Approximate values: calculated results with some random noise added.

Applied to the Cu interstitial at the interface between Ge and the Si(111) substrate (areal density 1.95 × 10¹⁴ cm⁻²) (remark: another sort of site lies lower), approximate HSE06 gives the ΔE (main interface site → interstitial site in Ge interior) as 0.47 eV.
Evaluating the energy on the Ga site in the fourth atomic layer of GaAs relative to the main interface site for a substitutional Al impurity (Ga or In site) at the In0.5Ga0.5P/GaAs(001) interface (areal density 1.56 × 10¹⁴ cm⁻²) with approximate r²SCAN gives 0.1 eV.
Approximate HSE06 puts the ΔE vs. main interface site (Ge site, Si0.5Ge0.5 atomic layer 1) for sulfur occupying Ge or Si lattice sites at the interface of Si0.5Ge0.5 on (110)-oriented silicon (areal density 1.19 × 10¹⁴ cm⁻²) (remark: the alloy is an ordered stand-in) at about -0.04 eV.
Next is In0.5Al0.5P on (001) In0.5Ga0.5P with Se substitution for P at the interface (areal density 1.55 × 10¹⁴ cm⁻²), where approximate r²SCAN puts the site energy for P-site substitution in the third atomic plane of In0.5Ga0.5P (referenced to the main interfacial site) at about 0.02 eV.
As for indium occupying Ge or Si lattice sites at the interface of Si0.5Ge0.5 on (110)-oriented silicon (areal density 1.19 × 10¹⁴ cm⁻²) (remark: the alloy is an ordered stand-in), the site energy w.r.t. the main interface site (substitutional, 1st Si atomic layer) with approximate r²SCAN comes out at 0.0 eV.
For substitutional Fe on the Al, Ga or In site at the In0.5Al0.5P/In0.5Ga0.5P(001) heterointerface (areal density 1.55 × 10¹⁴ cm⁻²), the approximate r²SCAN energy change on moving the impurity from the main interface site to the Al site in the bulk of In0.5Al0.5P is about 0.08 eV.
Next is Bi substituting for Ge or Si at the Ge/Si(111) heterointerface (areal density 1.95 × 10¹⁴ cm⁻²), where approximate HSE06 puts the substitutional impurity energy in the bulk of the silicon, referenced to the principal interfacial site at about 0.03 eV.
According to approximate HSE06, the energy change on moving the impurity from the main interface site to the As site in the bulk of In0.5Al0.5As for Se in place of As at the interface of In0.5Al0.5As on In0.5Ga0.5As(001) (1.44×10¹⁴ per cm²) equals 0.1 eV.
For C in place of Sb at the interface of InAs on GaSb(001) (1.33×10¹⁴ per cm²), approximate HSE06 gives the site energy for Sb-site substitution in the third atomic plane of GaSb (referenced to the main interfacial site) as about 0.09 eV.
Based on approximate r²SCAN, the dopant energy on the As lattice site in the second GaAs atomic layer from the interface, relative to the primary interface site for In0.25Ga0.75As on (001) GaAs with Se substitution for As at the interface (areal density 1.56 × 10¹⁴ cm⁻²) is estimated at 0.1 eV.
Going by approximate r²SCAN, the substitutional impurity energy in the bulk of the silicon, referenced to the principal interfacial site for zinc occupying Ge or Si lattice sites at the interface of Si0.5Ge0.5 on (110)-oriented silicon (areal density 1.19 × 10¹⁴ cm⁻²) (remark: the alloy is an ordered stand-in) should be about 0.43 eV.
For reference, the approximate HSE06 interstitial site energy at the interface, referenced to the main interface site for the Cl interstitial at the interface between Ge and the Si(110) substrate (areal density 1.59 × 10¹⁴ cm⁻²) (remark: another sort of site lies lower) is 0.0 eV.
Result for Mg in place of Al or Ga at the interface of Al0.5Ga0.5As on GaAs(001) (1.56×10¹⁴ per cm²), approximate r²SCAN level, energy change on moving the impurity from the main interface site to the Ga site in the bulk of GaAs: 0.0 eV.
If you need the interstitial site energy at the interface, referenced to the main interface site for the Cl interstitial at the interface between Ge and the Si(110) substrate (areal density 1.59 × 10¹⁴ cm⁻²) (remark: another sort of site lies lower), approximate r²SCAN gives about 0.1 eV.
